A fitted model's guesses for real and hypothetical materials (not simulated directly):

According to ML-r²SCAN, the (11-2) facet of SrSnV2WO11 in Pc, #7 has an E_vac − E_VBM of 7.53 eV.

According to ML-r²SCAN, the (20-1) surface of Fe4ZrO8 in C2/m has an E_vac − E_VBM of 6.82 eV.

According to ML-r²SCAN, the (100) surface of Na3PaO4 in I4/mmm has an E_vac − E_VBM of 4.15 eV.

At the ML-r²SCAN+rVV10 level, the (100) facet of Ca2SiSe4 in P2_1/m, #11 shows an E_vac − E_VBM of 5.29 eV.

At the ML-r²SCAN level, the (110) facet of LiAuC in F-43m, #216 shows an E_vac − E_VBM of 4.24 eV.

At the ML-r²SCAN+U+rVV10 level, the (0001) facet of BaMnMoO6 in P312, #149 shows an E_vac − E_VBM of 4.01 eV.

At the ML-r²SCAN+rVV10 level, the (114) facet of Ti2N2O in Immm, #71 shows an E_vac − E_VBM of 5.82 eV.

According to ML-r²SCAN+rVV10, the (01-1) facet of C4H13GaN2 in P-1, #2 has an E_vac − E_VBM of 5.32 eV.

At the ML-r²SCAN+rVV10 level, the (001) facet of Sr3Hf2O7 in I4/mmm, #139 shows an E_vac − E_VBM of 4.48 eV.

According to ML-r²SCAN, the (110) facet of Ca6Zr3O10S2 in P2_1/c, #14 has an E_vac − E_VBM of 4.73 eV.

According to ML-r²SCAN, the (112) facet of Mg2Sn5O12 in P-1, #2 has an E_vac − E_VBM of 7.16 eV.

At the ML-r²SCAN level, the (130) surface of HfZr2N4 in Cmcm shows an E_vac − E_VBM of 4.00 eV.

According to ML-r²SCAN, the (10-10) facet of yttrium hydroxide (Y(OH)3) in P6_3/m, #176 has an E_vac − E_VBM of 5.98 eV.

At the ML-r²SCAN level, the (100) facet of AgScW2O8 in C2/c, #15 shows an E_vac − E_VBM of 5.43 eV.

According to ML-r²SCAN+rVV10, the (100) facet of RbGa3F8 in P2/m, #10 has an E_vac − E_VBM of 6.78 eV.

According to ML-r²SCAN+rVV10, the (100) facet of manganese chloride (MnCl2) in Cmce, #64 has an E_vac − E_VBM of 6.91 eV.

At the ML-r²SCAN+U level, the (012) facet of FePO3 in Pnma, #62 shows an E_vac − E_VBM of 5.48 eV.

According to ML-r²SCAN, the (01-18) facet of Sr2Re6S11 in R-3c, #167 has an E_vac − E_VBM of 4.55 eV.

According to ML-r²SCAN, the (001) facet of Sr3Zr2O7 in I4/mmm, #139 has an E_vac − E_VBM of 4.50 eV.

According to ML-r²SCAN+rVV10, the (100) facet of BaSrO2 in Fd-3m, #227 has an E_vac − E_VBM of 3.37 eV.

According to ML-r²SCAN+rVV10, the (001) facet of RbCuSc2SeS3 in P2/m, #10 has an E_vac − E_VBM of 1.49 eV.

At the ML-r²SCAN+rVV10 level, the (010) surface of Mg4SSe3 in Pmn21 shows an E_vac − E_VBM of 6.51 eV.

According to ML-r²SCAN, the (100) facet of Na2LiCuTe2 in Fddd, #70 has an E_vac − E_VBM of 3.82 eV.

At the ML-r²SCAN+D4 level, the (10-17) facet of Sc2GeI2 in R-3m, #166 shows an E_vac − E_VBM of 4.57 eV.

According to ML-r²SCAN+rVV10, the (011) facet of sodium oxide (Na2O) in Pnma, #62 has an E_vac − E_VBM of 2.67 eV.

At the ML-r²SCAN level, the (101) surface of SrGe2O5 in Cmce shows an E_vac − E_VBM of 6.55 eV.

At the ML-r²SCAN+rVV10 level, the (201) surface of KBeP in Pnma shows an E_vac − E_VBM of 3.43 eV.

At the ML-r²SCAN+rVV10 level, the (102) facet of Cd3BeS4 in I-42m, #121 shows an E_vac − E_VBM of 6.42 eV.

At the ML-r²SCAN level, the (100) facet of ZrMo2N4 in Pbcn, #60 shows an E_vac − E_VBM of 2.66 eV.

According to ML-r²SCAN, the (0001) facet of BaPtTeO6 in P312, #149 has an E_vac − E_VBM of 3.13 eV.

At the ML-r²SCAN level, the (100) facet of Sc15InTa16O64 in C2, #5 shows an E_vac − E_VBM of 6.84 eV.

At the ML-r²SCAN level, the (302) facet of CaBeB4O8 in P2_1, #4 shows an E_vac − E_VBM of 6.66 eV.